Tm2S3 in Pnma | ML-r2SCAN meta-GGA | m_h* 0.79 m_0
amorphous Ga16Ta84 | ML-r²SCAN+rVV10 (remark: a learned potential made the glass) | formation energy E_f 0.07 eV atom⁻¹
RhIrZnGa in F-43m | ML-r2SCAN meta-GGA | estimated bandgap 0.00 eV
a-HfSiO4 with a crystalline Ti3Pd overlayer | ML-r2SCAN meta-GGA (remark: a learned potential made the glass) | rigid work of separation 3.18 J m-2
CaTiTeO6 in P312, (0001) face, from the bulk band edges | ML-r2SCAN meta-GGA | ionisation energy 5.74 eV
SrGa2Te4 in P4/nbm | ML-r²SCAN+rVV10 (remark: without LO-TO splitting) | highest phonon wavenumber at q = 0 (without LO–TO splitting) 239 cm⁻¹
KNaCaTaAs3 in Pnma | ML-r²SCAN+rVV10 (remark: without LO-TO splitting) | highest phonon wavenumber at q = 0 (without LO–TO splitting) 318 cm⁻¹
amorphous Si0.69Sr0.28Ta0.03O1.24N0.33 | ML-r2SCAN meta-GGA (remark: a learned potential made the glass) | energy of formation -2.61 eV atom⁻¹
K2Rb4La2Fe3Ge12N15 in P21/c | ML-r2SCAN meta-GGA (remark: without LO-TO splitting) | highest phonon wavenumber at q = 0 (without LO–TO splitting) 855 cm⁻¹
EuAu4Rh2Ge4 in I-42m | ML-HSE06 hybrid DFT | estimated bandgap 0.00 eV
NpPaBr7Cl2 in C2/c | ML-r²SCAN+rVV10 | m_h* 26.6 m_0
Ca8GaSiSb2 in R-3m | ML-r2SCAN meta-GGA | E_f -0.71 eV atom⁻¹
CuSiF6 in Fm-3m | ML-r²SCAN+U | conduction-band effective mass 5.7 m_0
Cs3NaAs4Pt4S8 in P63 | ML-r²SCAN+rVV10 | bulk modulus B 26.3 GPa
V4CP2 in Pbam | ML-r2SCAN meta-GGA | bulk modulus B 211 GPa
GeSiS4 in I-4, (100) face | ML-r2SCAN meta-GGA | ionisation energy 6.35 eV
Ag2SnCr2O6 in C2/m | ML-r²SCAN+U | conduction-band effective mass 0.66 m_0
amorphous Si57Pb22Hf21 oxide | ML-r2SCAN meta-GGA (remark: a learned potential made the glass) | dielectric constant κ (static) 9.2
In4GaAs5 in Imm2, C on As's site, in the growth that favours it most | ML-r²SCAN+rVV10 with HSE06 band edges (remark: further charges may be stable) | ΔH_f (E_F = E_VBM + E_g/2) 2.41 eV
CuCoP2O7 in P1 | ML-r²SCAN+U | E_f -2.01 eV atom⁻¹
GaCo4As2PPd4 in Cm | ML-r2SCAN meta-GGA | bulk modulus B 159 GPa
NaHoF4 in P4/nbm | ML-r²SCAN+rVV10 | bulk modulus B 84 GPa
Bi2Te2Se in R-3m, one bismuth and one tellurium atom with their lattice sites swapped, charge: 0 | ML-r²SCAN+rVV10 | antisite pair formation energy (nearby sites) 1.57 eV
HoHg(100) (Pm-3m)/InBi(102) (P4/nmm) junction | ML-r²SCAN+rVV10 (remark: this method failed a lab check) | work of interfacial separation 2.26 J m-2
Ba4LuIr3O12 in R-3m, (01-18) face | ML-r2SCAN meta-GGA | surface energy 1.12 J m-2
Pb(111) bonded to Zr-terminated SrZrO3(101) (orthorhombic perovskite structure) | ML-r²SCAN+rVV10 (remark: this method failed a lab check) | work of separation (WoS) 0.58 J m-2
RbSn2VF8 in P-1 | ML-r²SCAN+U | conduction-band effective mass 31 m_0
C6H8MnO4S2 in P21212 | ML-r²SCAN+rVV10 | m_h* 18.5 m_0
SrBi2Ta2O9(110) (Cmc21) grown on Ca3WO6(001) (P21/c) | ML-r²SCAN+rVV10 with HSE06 band edges | VBM of the film relative to the substrate 0.32 eV
YTbS3 in P21/c | ML-r2SCAN meta-GGA | high-frequency dielectric constant ε_∞ (r2SCAN) 6.76
LaCu2Ga3 in P6/mmm, (10-10) face | ML-r2SCAN meta-GGA | surface energy 1.03 J m-2
BaAu2SiS4 in I222 | ML-DD-RSH-CAM with spin-orbit coupling | estimated bandgap 2.23 eV